* KRbFe2O4 (P-1): ML-DFT (r2SCAN) electronic dielectric constant 3.51
* Na(110)/δ-MoN-type MoN(10$\bar{1}$1) stack: ML-r2SCAN+rVV10 (remark: this method failed a lab check) W$_{sep}$ 1.36 J m-2
* bilayer NbOF3: ML-r2SCAN+rVV10 (remark: this method failed a lab check) work of separation W$_{sep}$ 0.341 J m-2
* monolayer PtSe2 on Pt3Sn(111): ML-r2SCAN+rVV10 with HSE06 band edges (remark: this method failed a lab check) Schottky barrier to the conduction band 0.95 eV
* Ti$_4$Mn$_2$Mo$_3$(101) surface (I4/mmm): ML-DFT (r2SCAN) WF 3.74 eV
* SnB$_4$O$_7$ (Cmcm): ML-r2SCAN+U (remark: without LO-TO splitting) maximum zone-center phonon frequency (no LO-TO splitting) 1261 1/cm
* RbTlAgCl3 (P21/m): ML-r2SCAN+rVV10 m$_h$ 3.8 m0
* Y4GaTe3 (P4122): ML-DFT (r2SCAN) Drude plasma energy ħΩ_p 2.93 eV
* La$_5$Zn$_6$P$_6$ (Pmma): ML-DFT (r2SCAN) enthalpy of formation -1.10 eV atom⁻¹
* Gd$_5$Tm$_3$SiO$_{14}$ (C2/m): ML-HSE06+D3 static ε$_r$ 16.1
* face-centered tetragonal In, single iron impurity atom: ML-DFT (r2SCAN) solution energy relative to the elemental solute 1.42 eV
* Sr$_{18}$V$_6$Ru$_3$Au$_{34}$ (C2/m): ML-r2SCAN+U predicted energy band gap 0.00 eV
* S-doped W at 450 K: ML-DFT (r2SCAN) grain boundary segregation free energy -2.94 eV
* Cmce BaSiN2(010) on Pm-3m CsCl(100): ML-r2SCAN+rVV10 (remark: this method failed a lab check) W$_{sep}$ 0.41 J m-2
* Cu$_3$Sb (P6$_3$/mmc): ML-DFT (r2SCAN) (remark: without LO-TO splitting) maximum zone-center phonon frequency (no LO-TO splitting) 202 1/cm
* Ca$_2$In$_2$O$_5$ (Pna2$_1$), Ca_In–In_Ca double antisite, charge: 0: ML-DFT (r2SCAN) formation energy of a close antisite pair 0.89 eV
* Ca$_2$Si (Pnma), neutral silicon vacancy, Si-rich: ML-DFT (r2SCAN) formation enthalpy 2.56 eV
* S in Co at 900 K: ML-DFT (r2SCAN) grain boundary segregation free energy -1.01 eV
* Mg$_2$Sc$_6$ZnSe$_4$S$_8$(1$\bar{2}$1) surface (P1): ML-RPBE H adsorption energy (RPBE) 0.75 eV
* Cs2Ca2BiSb (P4mm): ML-r2SCAN+rVV10 (remark: without LO-TO splitting) maximum zone-center phonon frequency (no LO-TO splitting) 191 1/cm
* interface of La$_{0.5}$Y$_{0.5}$AlO$_3$ with SrSnO$_3$ grown on Ba$_{0.5}$Sr$_{0.5}$HfO$_3$(001): an ML model of a dielectric-dependent hybrid+SOC (remark: this method failed a lab check) hole barrier from La$_{0.5}$Y$_{0.5}$AlO$_3$ into SrSnO$_3$ 0.56 eV
* a-SiO$_2$/(Nd,Tl)O$_x$/a-HfO$_2$ (Nd:Tl = 75:25 in the interlayer): ML-DFT (r2SCAN) (remark: a learned potential made the glass; this method failed a lab check; the HfO2 is largely crystalline) gate threshold voltage shift -0.730 V
* Mo(110)–ML α-In$_2$Se$_3$ (tetrahedral In down) interface: ML-r2SCAN+rVV10 with HSE06 band edges (remark: this method failed a lab check) Schottky barrier to the conduction band 0.50 eV
* BaSn$_2$BrF$_5$ (Pmma): ML-hybrid DFT (HSE06) predicted energy band gap 3.78 eV
* Rb$_2$AlGaS$_4$ (C2/c): ML-r2SCAN+rVV10 predicted energy band gap 3.34 eV
* Sc$_{10}$Ta$_7$AgS$_{22}$(010) surface (C2/m): ML-DFT (r2SCAN) specific surface energy 0.77 J m-2
* Ni(001) on LiCl(001) (rock salt structure): ML-r2SCAN+rVV10 with HSE06 band edges Schottky barrier to the conduction band 3.56 eV
* amorphous indium calcium boron oxynitride (Ca/(In+Ca+B) = 0.23, B/(In+Ca+B) = 0.19, N/(N+O) = 0.39): ML-r2SCAN with HSE06's shift (remark: a learned potential made the glass; this method failed a lab check) predicted Tauc optical gap 2.26 eV
* NpOs$_4$B$_4$(001) surface (P4$_2$/n): ML-DFT (r2SCAN) WF 4.35 eV
* Co$_2$Si(100)/BP(110) interface: ML-r2SCAN+rVV10 with HSE06 band edges (remark: this method failed a lab check) Schottky barrier to the conduction band 1.36 eV
* Nb3GaSi3 (C2/m): ML-DFT (r2SCAN) predicted energy band gap 0.00 eV
* Sr2CdP2 (Cmc21), (130) surface: ML-DFT (r2SCAN) VBM depth below vacuum 3.31 eV